Estimated by a model fitted to DFT

Within surrogate r²SCAN+rVV10, Hf₂N₂S (0001) with a NdCd (111) overlayer (remark: this method failed a lab check: work of separation) is found to have a work of separation of 1.71 J/m².

Ta₅Si₃ (110) with a Sc₃InN (110) overlayer was studied in surrogate r²SCAN+rVV10, where its work of separation equals 2.57 J/m².

Hf (101̄1) with a bcc W (110) overlayer was studied in surrogate r²SCAN+rVV10, where its work of separation equals 5.11 J/m².

Within surrogate r²SCAN+rVV10, LaCuOS (101) with a RuO₂ (100) overlayer (remark: this method failed a lab check: work of separation) is found to have a work of separation of 1.76 J/m².

P-6m2 NbN(10-10) on P-6m2 WN(10-10) was studied in surrogate r²SCAN+rVV10, where its work of separation equals 2.85 J/m².

P63/mmc Cr2AlC(0001) on R-3m Pt2Te3(0001) was studied in surrogate r²SCAN+rVV10, where its work of separation equals 2.32 J/m².

Within surrogate r²SCAN+rVV10, PbSe (100) with a TiTc (110) overlayer (remark: this method failed a lab check: work of separation) is found to have a work of separation of 2.37 J/m².

Ag₂MoO₄ (110) with a Mg₂Ge (110) overlayer was studied in surrogate r²SCAN+rVV10, where its work of separation equals 1.99 J/m².

Within surrogate r²SCAN+rVV10, Pnma SrSnO3(010) on R-3m NaLuS2(10-14) is found to have a work of separation of 1.93 J/m².

Within surrogate r²SCAN+rVV10, P4/mmm CoPt(100) on Pm-3n Nb3Sn(111) is found to have a work of separation of 4.8 J/m².

Zn (0001) on Si₃N₄ (101̄0) (β-silicon nitride type) was studied in surrogate r²SCAN+rVV10 (remark: this method failed its lab check), where its work of separation equals 0.97 J/m².

RbCaF₃ (110) with a LiO (112̄0) overlayer was studied in surrogate r²SCAN+rVV10, where its work of separation equals 1.07 J/m².

Within surrogate r²SCAN+rVV10, Ca₄Bi₂O (001) with a Ti₂GaN (0001) overlayer (remark: this method failed a lab check: work of separation) is found to have a work of separation of 1.61 J/m².

Fm-3m YP(100) on Pnma NdScO3(001) was studied in surrogate r²SCAN+rVV10 (remark: this method failed a lab check: work of separation), where its work of separation equals 1.16 J/m².

Within surrogate r²SCAN+rVV10, Cmcm Pd3S(001) on I4/mmm Y2BiO2(103) is found to have a work of separation of 1.6 J/m².

Within surrogate r²SCAN+rVV10, Mo (111) with a Ti₃InN (111) overlayer is found to have a work of separation of 3.97 J/m².

Within surrogate r²SCAN+rVV10, Pm-3n Mo3Ge(110) on Amm2 BaTiO3(010) (remark: this method failed a lab check: work of separation) is found to have a work of separation of 2 J/m².

GdNbO₄ (010) with a TiS₂ (0001) overlayer was studied in surrogate r²SCAN+rVV10, where its work of separation equals 0.23 J/m².

Within surrogate r²SCAN+rVV10, SrCN₂ (112̄0) with a Ta₂GaC (0001) overlayer (remark: this method failed a lab check: work of separation) is found to have a work of separation of 1.19 J/m².

Im-3m Cs(110) on P63/mmc Sr(10-11) was studied in surrogate r²SCAN+rVV10, where its work of separation equals 0.33 J/m².

AlF₃ (011̄2) with a WP₂ (010) overlayer was studied in surrogate r²SCAN+rVV10 (remark: this method failed a lab check: work of separation), where its work of separation equals 0.72 J/m².

CuAlS₂ (101) with a Rh (110) overlayer was studied in surrogate r²SCAN+rVV10 (remark: this method failed a lab check: work of separation), where its work of separation equals 2.29 J/m².

Pm-3n Mo3Ga(111) on P213 PdGa(100) was studied in surrogate r²SCAN+rVV10, where its work of separation equals 3.43 J/m².

In (101) on rutile-type RuO₂ (100) was studied in surrogate r²SCAN+rVV10 (remark: this method has passed no lab check, and failed one on pairs that react), where its work of separation equals 1.64 J/m².